crystal; method; remark; electron barrier [eV]
Ag(111)/monolayer GaTe; ML-r²SCAN+rVV10 with HSE06 band edges; this method failed a lab check; 0.42
IrTe2/monolayer GeSe; ML-r²SCAN+rVV10 with HSE06 band edges; this method failed a lab check; 1.53
Bi(01-12)/monolayer Bi2Te3; ML-r²SCAN+rVV10 with HSE06 band edges; this method failed a lab check; -0.65
HfN(100)/monolayer MoSSe (Se side down); ML-r²SCAN+rVV10 with HSE06 band edges; this method failed a lab check; 0.40
Cu(110)/monolayer WSi2N4; ML-r²SCAN+rVV10 with HSE06 band edges; this method failed a lab check; 0.46
monolayer MoSi2N4 on TaN(100); ML-r²SCAN+rVV10 with HSE06 band edges; this method failed a lab check; -0.15
monolayer HfS2 on Ca2N; ML-r²SCAN+rVV10 with HSE06 band edges; this method failed a lab check; 0.17
Co(0001)/monolayer α-In2Se3 (tetrahedral In down); ML-r²SCAN+rVV10 with HSE06 band edges; this method failed a lab check; 0.14
Mg(0001)/monolayer WSi2N4; ML-r²SCAN+rVV10 with HSE06 band edges; this method failed a lab check; 0.71
CoSi2(110)/monolayer GeS; ML-r²SCAN+rVV10 with HSE06 band edges; this method failed a lab check; 1.23
monolayer phosphorene on Ti3C2Cl2; ML-r²SCAN+rVV10 with HSE06 band edges; this method failed a lab check; 0.72
Pd(111)/monolayer Sb2Te3; ML-r²SCAN+rVV10 with HSE06 band edges; this method failed a lab check; 0.02
Nb(110)/monolayer SnO; ML-r²SCAN+rVV10 with HSE06 band edges; this method failed a lab check; 1.61
monolayer WSi2N4 on AuAl2(111); ML-r²SCAN+rVV10 with HSE06 band edges; this method failed a lab check; 0.97
PdTe2/monolayer ZrSe2; ML-r²SCAN+rVV10 with HSE06 band edges; this method failed a lab check; 0.26
TiS2/monolayer WSe2; ML-r²SCAN+rVV10 with HSE06 band edges; this method failed a lab check; 1.91